Predictions of a model fitted to DFT for known or invented materials (not first-principles results).

[an ML model of a dielectric-dependent hybrid + spin-orbit coupling] β-Al0.5In0.25Ga1.25O3/β-Al1.5In0.25Ga0.25O3 heterojunction, coherently strained to (−201)-oriented β-AlGaO3 (remark: this method failed a lab check): barrier height for holes going from β-Al0.5In0.25Ga1.25O3 to β-Al1.5In0.25Ga0.25O3 = 0.35 eV
[an ML model of a dielectric-dependent hybrid + spin-orbit coupling] β-AlGaO3/β-Al1.5Ga0.5O3 on β-Ga2O3(001) (remark: this method failed a lab check): barrier height for holes going from β-AlGaO3 to β-Al1.5Ga0.5O3 = 0.17 eV
[an ML model of a dielectric-dependent hybrid + spin-orbit coupling] β-AlGaO3/β-Al0.75In0.5Ga0.75O3 on β-Ga2O3(010) (remark: this method failed a lab check): barrier height for holes going from β-AlGaO3 to β-Al0.75In0.5Ga0.75O3 = -0.05 eV
[an ML model of a dielectric-dependent hybrid + spin-orbit coupling] YLu0.75Ga0.25O3/BaTiO3 heterojunction, coherently strained to (001)-oriented YGa0.25Lu0.75O3 (remark: this method failed a lab check): barrier height for holes going from YGa0.25Lu0.75O3 to BaTiO3 = 0.02 eV
[an ML model of a dielectric-dependent hybrid + spin-orbit coupling] PbHf0.75Zr0.25O3/BaTi0.5Sn0.5O3 heterojunction, coherently strained to (001)-oriented KTaO3 (remark: this method failed a lab check): barrier height for holes going from PbZr0.25Hf0.75O3 to BaSn0.5Ti0.5O3 = 1.03 eV
[an ML model of a dielectric-dependent hybrid + spin-orbit coupling] β-Ga2O3/β-In0.5Al1.5O3 heterojunction, coherently strained to (010)-oriented β-Al1.5Ga0.5O3 (remark: this method failed a lab check): barrier height for holes going from β-Ga2O3 to β-Al1.5In0.5O3 = 0.20 eV
[an ML model of a dielectric-dependent hybrid + spin-orbit coupling] SrGeO3/PbTi0.75Sn0.25O3 heterojunction, coherently strained to (001)-oriented BiSc0.75In0.25O3 (remark: this method failed a lab check): barrier height for holes going from SrGeO3 to PbSn0.25Ti0.75O3 = -0.71 eV
[an ML model of a dielectric-dependent hybrid + spin-orbit coupling] β-Al0.25In0.25Ga1.5O3/β-Ga0.5Al1.5O3 heterojunction, coherently strained to (001)-oriented β-Al0.25In0.25Ga1.5O3 (remark: this method failed a lab check): barrier height for holes going from β-Al0.25In0.25Ga1.5O3 to β-Al1.5Ga0.5O3 = 0.28 eV
[an ML model of a dielectric-dependent hybrid + spin-orbit coupling] PbSnO3/NaSbO3 heterojunction, coherently strained to (001)-oriented Ba0.5Pb0.5TiO3 (remark: this method failed a lab check): barrier height for holes going from PbSnO3 to NaSbO3 = 1.14 eV
[an ML model of a dielectric-dependent hybrid + spin-orbit coupling] SrTiO3/AgNbO3 heterojunction, coherently strained to (001)-oriented KTaO3 (remark: this method failed a lab check): barrier height for holes going from SrTiO3 to AgNbO3 = -0.52 eV
[an ML model of a dielectric-dependent hybrid + spin-orbit coupling] Sr0.5Ba0.5HfO3/KTaO3 heterojunction, coherently strained to (001)-oriented LaYO3 (remark: this method failed a lab check): barrier height for holes going from Ba0.5Sr0.5HfO3 to KTaO3 = -0.45 eV
[an ML model of a dielectric-dependent hybrid + spin-orbit coupling] β-Al0.25In0.5Ga1.25O3/β-Ga2O3 heterojunction, coherently strained to (−201)-oriented β-Ga2O3 (remark: this method failed a lab check): barrier height for holes going from β-Al0.25In0.5Ga1.25O3 to β-Ga2O3 = 0.37 eV